Calculated results with some random noise added

approximate HSE06 run on monoclinic HfO2, single Sn atom replacing Hf immediately neighbouring a single H interstitial finished: binding energy (positive if they attract) (Sn_Hf(0) + H_i(+1) → Sn_Hf–H_i(+1)) = -0.25 eV
approximate HSE06 run on bixbyite Y2O3, O vacancy adjacent to the O monovacancy finished: binding energy (positive if they attract) (v_O(0) + v_O(0) → v_O–v_O(0)) = 0.09 eV
approximate HSE06 run on 4H-SiC (P63mc), one F atom in place of a host C atom next to the C monovacancy finished: binding energy of the complex formed via F_C(+1) + v_C(-1) → F_C–v_C(0) = 1.95 eV
approximate HSE06 run on wurtzite GaN, Be at a Ga site next to Li substituting for Ga finished: binding energy (positive if they attract) (Be_Ga(-1) + Li_Ga(-2) → Be_Ga–Li_Ga(-3)) = -0.51 eV
approximate HSE06 run on hexagonal La2O3, nearest-neighbour pair of the Sr_La substitutional defect and Y occupying one La site finished: binding energy (positive if they attract) (Sr_La(0) + Y_La(0) → Sr_La–Y_La(0)) = 0 eV
approximate r2SCAN run on Ga2O3, interstitially diffusing Pt in charge state 0, β-phase finished: migration barrier (along [0 1 0]) = 0.62 eV
approximate r2SCAN run on ZrO2, Pt atom at an interstitial site [0], monoclinic (remark: The lowest form's or the saddle's largest moves, in the smaller cell and then in HSE06, add up to over 0.8 Å, so HSE06's value is less sure) finished: migration enthalpy (within the (1 0 0) plane) = 2.13 eV
approximate HSE06 run on diamond cubic Si, complex of the Si monovacancy and Sb substituting for Si at nearest-neighbour separation finished: energy lowering upon pairing, Sb_Si(+1) + v_Si(0) → Sb_Si–v_Si(+1) = 0.78 eV
approximate r2SCAN run on Si2N2O, 0 state of He interstitial, orthorhombic finished: migration barrier (along [0 0 1]) = 0.27 eV
approximate HSE06 run on zircon (ZrSiO4), N_O substitutional defect in the first coordination shell of the V_O defect finished: binding energy of the -1 complex = 0.41 eV
approximate HSE06 run on wurtzite AlN, C atom occupying a N site paired with a Hf atom occupying an Al site finished: thermodynamic +3/+1 level above the valence band = 0.64 eV
approximate HSE06 run on alpha-quartz SiO2 (P3221), nearest-neighbour configuration of a single N atom replacing O and a single F interstitial (remark: N_O–F_i can rearrange into a lower defect; F_i can rearrange into a lower defect) finished: energy released by the reaction N_O(+1) + F_i(0) → N_O–F_i(+1) = 3.13 eV
approximate HSE06 run on bixbyite In2O3 (Ia-3), hafnium in place of one indium atom next to a nitrogen atom occupying an oxygen site (remark: Hf_In–N_O(+3) has rearranged away from the named sites) finished: +3/+2 charge-state transition energy above the VBM = 0.52 eV
approximate r2SCAN run on TiO2 (I41/amd), vacancy-mediated Al diffusion, anatase, on Ti's site, paired with a vacancy of Ti, charge -5 (remark: The guest and the vacancy have formal charges of one sign, so they may repel, and be kept together only by the definition) finished: migration barrier (within the (1 0 -1) plane) = 2.38 eV
approximate HSE06 run on InGaZnO4 (P2/m), Al_Zn-V_Ga complex, an ordered alloy (remark: Al_Zn–v_Ga(-2) can rearrange into a lower defect; Al_Zn–v_Ga can rearrange into a lower defect; v_Ga can rearrange into a lower defect) finished: pair binding energy at total charge -2 = 1.45 eV
approximate r2SCAN run on WSe2 (P63/mmc), interstitial Cl diffusion, bulk 2H, charge -1 (remark: r2SCAN's barrier changed by -0.29 eV from the smaller supercell to the larger, so it may not be converged in the cell's size) finished: migration energy (within the (0 0 1) plane) = 1.38 eV
approximate HSE06 run on B4 ZnO, complex of Na replacing a Zn atom and a H_i interstitial (remark: a level of Na_Zn may be missing) finished: binding energy (positive if they attract) (between neutral defects) = 3.32 eV
approximate HSE06 run on alpha-Al2O3, vacancy on the Al site beside Ca substituting for Al (remark: Ca_Al–v_Al(+1) can rearrange into a lower defect; a lower state of Ca_Al–v_Al(+1) may be missing; Ca_Al–v_Al(0) can rearrange into a lower defect; Ca_Al–v_Al can rearrange into a lower defect) finished: transition level above valence band (+1/0) = 1.35 eV